| Formula | Functional | Remark | Total dielectric constant (electronic + ionic) |
|---|---|---|---|
| amorphous 60TiO$_{2}$·26HfO$_{2}$·14MgO | ML-DFT (r2SCAN) | a learned potential made the glass | 24.1 |